Estimated by a model fitted to DFT

Within ML-predicted r2SCAN+rVV10, SrGeO3(11-1) (C2/c) covered by TmMg(100) (Pm-3m) (remark: this method failed a lab check: work of separation) is found to have an ideal work of separation (W_sep) of 1.95 J m-2. Zr(0001) (P63/mmc) covered by Mo2B(101) (I4/mcm) was studied in ML-predicted r2SCAN+rVV10, where its ideal work of separation (W_sep) equals 4.83 J m-2. Within ML-predicted r2SCAN+rVV10, RbLuSe2(11-20) (R-3m) covered by HfIr3(110) (Pm-3m) (remark: this method failed a lab check: work of separation) is found to have an ideal work of separation (W_sep) of 1.64 J m-2. Within ML-predicted r2SCAN+rVV10, SnO2(110) (P42/mnm) covered by Ca3PN(100) (Pm-3m) is found to have an ideal work of separation (W_sep) of 1.7 J m-2. Within ML-predicted r2SCAN+rVV10, Pmmn Cu3Sn(100) on Pnma LaGaO3(110) (remark: this method failed a lab check: work of separation) is found to have an ideal work of separation (W_sep) of 0.75 J m-2. NaYS2(10-14) (R-3m) covered by SrMoO4(001) (I41/a) was studied in ML-predicted r2SCAN+rVV10, where its ideal work of separation (W_sep) equals 0.93 J m-2. Within ML-predicted r2SCAN+rVV10, BaZrO3(110) (Pm-3m) covered by CdSnAs2(110) (I-42d) is found to have an ideal work of separation (W_sep) of 1.07 J m-2. I-4 Ni3P(101) on I4/mmm In(101) was studied in ML-predicted r2SCAN+rVV10, where its ideal work of separation (W_sep) equals 2.31 J m-2. Within ML-predicted r2SCAN+rVV10, CaNb2O4(100) (Pbcm) covered by BaTiO3(010) (Amm2) is found to have an ideal work of separation (W_sep) of 1.07 J m-2. Within ML-predicted r2SCAN+rVV10, YPO4(100) (I41/amd) covered by LuVO4(100) (I41/amd) is found to have an ideal work of separation (W_sep) of 1.78 J m-2. Pm-3m ZrRu(110) on P63/mmc Co(10-11) was studied in ML-predicted r2SCAN+rVV10, where its ideal work of separation (W_sep) equals 4.42 J m-2. CsICl2(11-20) (R-3m) covered by Mg(10-10) (P63/mmc) was studied in ML-predicted r2SCAN+rVV10 (remark: this method failed a lab check: work of separation), where its ideal work of separation (W_sep) equals 1.33 J m-2.